## (103)-oriented Nb5PC2 surface (space group #71)
ML-r2SCAN meta-GGA results
specific surface energy: 2.04 J/m^2

## NaNbO3/Ba0.5Ca0.5SnO3 heterojunction, strained to KTaO3 (001)
an ML model of a dielectric-dependent hybrid + spin-orbit coupling results
remark: this method failed a lab check
conduction band offset Ec(second layer) − Ec(first layer): 0.40 eV

## non-crystalline Sr0.62Ge0.38O0.78N0.4
an ML model of a learned potential results
mass density (ρ): 4.32 g/cm³

## Lu(SeO3)F (space group #11), chlorine replacing oxygen (ClO)
ML-HSE06 hybrid DFT results
remark: further charges may be stable
charge-state transition level (0/+1) referenced to the VBM: 2.32 eV

## Ti with P in solid solution (900 K)
ML-r2SCAN meta-GGA results
segregation free energy at grain boundaries (ΔF_seg): -0.65 eV

## CaC2O4 (space group #53), hydrogen interstitial (H(i))
ML-r2SCAN with HSE06 band edges results
remark: further charges may be stable
charge-state transition level (0/+1) referenced to the VBM: 3.20 eV

## crystalline Pt in contact with a-SiO2
ML-r2SCAN meta-GGA results
remark: a learned potential made the glass
unrelaxed Wad: 0.39 J/m^2

## (100)-oriented Rh3F8 surface (space group #14), from the bulk band edges
ML-HSE06 hybrid DFT results
IP: 8.20 eV